Estimates, from a fitted model

# ML-estimated band gap [electronvolts]; ML-estimated bulk modulus K [GPa]
H24PtN7.9O0.1Cl2: 3.70 16.8
AsHoO10Y4: 4.81 152
Sc3TlSiSe7: 1.50 48.7
C2/m F4PdRb2: 3.04 27.8
CuInSe1.96Te0.04: 1.00 56
Fe3Rb2Sb2Se7: 0.91 20.8
K0.92Ag0.08N: 1.74 20.9
ClNdSe: 2.34 65
Tl5PHS4Cl3: 2.60 20.8
ZrBr0.01Cl0.99N: 2.81 46.0
Zn0.43Hg0.57Se: 0.71 56
In4Se7Sn: 1.76 29.3
P6_3mc Zn0.96Zr0.04O: 3.36 139
Mo0.52W0.48Te2: 0.42 35.8
Pbam Ho2In4O9: 3.63 165
As2Cs2GeS6: 2.35 15.1